ML-r²SCAN+rVV10 with HSE06 band edges gives rhombohedral BaTiO3(11-20)/tetragonal SnO2(110), coincidence cell 2 an Ev(film) - Ev(substrate) of 0.28 eV.
ML-hybrid DFT (HSE06) gives Tl2Mn6SiS5 (space group Fmm2, orthorhombic) an estimated band gap of 1.79 eV.
ML-hybrid DFT (HSE06) predicts that a (1 1 0)-oriented zinc-blende beryllium telluride surface (from the bulk band edges) has an IP of 5.67 eV.
ML-r²SCAN+rVV10 predicts that Si16O31 (space group C2, monoclinic) has an elastic shear modulus of 39.2 GPa.
ML-hybrid DFT (HSE06) gives a (11-23)-oriented Li2CdNiF6 surface (space group R3, rhombohedral) (from the bulk band edges) an IP of 8.72 eV.
ML-DFT (r2SCAN) predicts that MgRhIn (space group P-62m, hexagonal) has a K0 of 103 GPa.
ML-DFT (r2SCAN) gives a (0 0 1)-oriented Ta12O29 surface (space group C2/m, monoclinic) a hydrogen adsorption energy calculated with the r²SCAN functional of -0.03 eV.
ML-r²SCAN with HSE06 band edges predicts that Re_i in tetragonal caesium perrhenate (space group I41/a, tetragonal) (in the growth that favours it most) (remark: further charges may be stable) has a defect formation energy E^f for a mid-gap Fermi level of 3.51 eV.
ML-DD-RSH-CAM predicts that Mn_Sc in YSc7In24S48 (space group R3, rhombohedral) (remark: further charges may be stable) has a (0/-) charge transition level above the VBM of 0.82 eV.
ML-r²SCAN+rVV10 with HSE06 band edges gives ilmenite-type MgTiO3(10−14) covered by Rh(111) a Schottky barrier Φn of 1.54 eV.
ML-DD-RSH-CAM with spin-orbit coupling predicts that Pb2In3Cl7 (space group Cmc21) has an estimated band gap of 3.52 eV.
ML-r²SCAN+rVV10 predicts that K-terminated cubic perovskite-type KMgF3(001) covered by Pd(111) (remark: this method failed a lab check) has a W_sep of 0.42 J m-2.